Within ML-r2SCAN+rVV10 with HSE06 band edges, a C49 HfGe2 (010) contact on hexagonal CuAlO2 (10-10) (remark: this method failed a lab check) is found to have an electron barrier of 1.22 eV.
Within ML-r2SCAN+rVV10 with HSE06 band edges, a TaN (10-11) [P-62m] contact on skutterudite IrSb3 (110) (remark: this method failed a lab check) is found to have an electron barrier of 0.70 eV.
a body-centered cubic Na (100) contact on trigonal SiO2 (01-11) was studied in ML-r2SCAN+rVV10 with HSE06 band edges (remark: this method failed a lab check), where its electron barrier equals 1.88 eV.
Imma BaAg2(112) on Fm-3m MgO(100) was studied in ML-r2SCAN+rVV10 with HSE06 band edges (remark: this method failed a lab check), where its electron barrier equals 2.63 eV.